Estimates for ideal, clean interfaces

| compound | theory | ideal work of separation (W_sep) [J m⁻²] |
|---|---|---|
| P-4m2 Si3Ge(210) [diamond structure (310)] on Pna21 BiInO3(100) | estimated r2SCAN+rVV10 | 1.91 |